However they are worded, all statements below give machine-learned estimates of the named method's results, not calculations or measurements. Some random noise has been added.

Here the pairing energy (positive = bound) for neutral defects for the hafnium-niobium pair (Hfᵢ–Nbᵢ) in zinc-blende ZnS (#216) is given by ML-predicted HSE06 as 2.6 eV.
With the ML-predicted HSE06 functional, the binding energy (positive if they attract) (between neutral defects) for a defect pair of Sn on the Al site and an O vacancy in corundum (aluminium oxide) works out to 2.7 eV.
Property: association energy (> 0 is attractive) for neutral defects; system: a vacancy of O next to P on Cu's site in Cu2O (Pn-3m); ML-predicted HSE06 value: about 1.7 eV.
System: the H_O–Cᵢ center in rutile TiO₂; functional: ML-predicted HSE06; pairing energy for neutral pair from neutral constituents (> 0 is attractive): -0.4 eV.
Here the association energy for neutral pair from neutral constituents (positive = bound) for a complex of a selenium-on-nitrogen substitution and a platinum interstitial in aluminum nitride is given by ML-predicted HSE06 as 0.6 eV.
Here the association energy (energy released on pairing) for neutral defects for a nearest-neighbor O_i–Li_Al pair in rhombohedral LaAlO3 is given by ML-predicted HSE06 as 0.16 eV.
In ML-predicted HSE06, the pairwise binding energy associated with the nearest-neighbour configuration of one Au atom adsorbed on the sheet and Al substituting for Mo in 1L-MoSe2 (remark: all defects neutral) is 1.3 eV.
Using ML-predicted HSE06, we find that the complex binding energy (neutral defects, energy cost of separating the pair) for Ruᵢ-Zn_Si in zircon-type ZrSiO₄ is 6.4 eV.
Using ML-predicted HSE06, we find that the Eb (neutral pair from neutral constituents, isolated defects minus complex) for the H-S pair (H_N–S_N) in zinc-blende boron nitride is about 3.8 eV.
The ML-predicted HSE06 E<sub>b</sub> (isolated defects minus complex) for neutral pair from neutral constituents for Bi on In's site next to Hf on In's site in bixbyite In2O3 (Ia-3) is 0.5 eV.
This section concerns a barium-for-tin substitution neighboring cobalt at an interstitial site (Ba_Sn–Co_i) in α-SnO (P4/nmm), whose binding energy (positive if they attract) (between neutral defects) in ML-predicted HSE06 is about 0.32 eV.
